Machine-learning estimates, not calculations

{"compound": "α-Al2O3", "system": "one Sc atom in place of a host Al atom next to a single Fe interstitial", "method": "estimated HSE06", "neutral-state association energy [eV]": 0.55}
{"compound": "zinc-blende GaSb", "system": "Ga atom occupying a Sb site next to a Zr atom occupying a Ga site", "method": "ML-estimated HSE06", "binding energy (positive if they attract) (Fermi level at mid-gap) [eV]": 0.77}
{"compound": "rock-salt MgO", "system": "sulfur replacing an oxygen atom next to a scandium atom occupying a magnesium site", "method": "ML-estimated HSE06", "binding energy (positive if they attract) (S_O(0) + Sc_Mg(+1) → S_O–Sc_Mg(+1)) [eV]": 0.01}
{"compound": "c-In2O3", "system": "Zn occupying one In site immediately neighbouring a vacancy on the In sublattice", "method": "ML-estimated HSE06", "binding energy of the complex formed via Zn_In(+1) + v_In(+1) → Zn_In–v_In(+2) [eV]": 1.36}
{"compound": "3C-SiC", "system": "nearest-neighbor pair of substitutional fluorine on the carbon sublattice and aluminum replacing a silicon atom", "method": "ML-HSE06", "remark": "shallow levels aren't counted", "transition level above valence band (+1/0) [eV]": 1.51}
{"compound": "InGaZnO4", "space_group": "P2/m", "system": "As at a site normally held by Zn in the first coordination shell of the Sn-on-Zn substitution, an ordered alloy", "method": "ML-estimated HSE06", "binding energy (positive if they attract) (As_Zn(+1) + Sn_Zn(+1) + e⁻ → As_Zn–Sn_Zn(+1)) [eV]": 0.02}
{"compound": "monoclinic HfO2", "space_group": "P21/c", "system": "Ag-on-Hf substitution in the first coordination shell of N occupying one O site", "method": "estimated HSE06", "remark": "shallow levels aren't counted", "E(+1/0) − E_VBM [eV]": 1.88}
{"compound": "Si-I", "system": "Pd_Si-Cu_i complex", "method": "ML-estimated HSE06", "binding energy associated with Pd_Si(0) + Cu_i(+1) → Pd_Si–Cu_i(+1) [eV]": 0.5}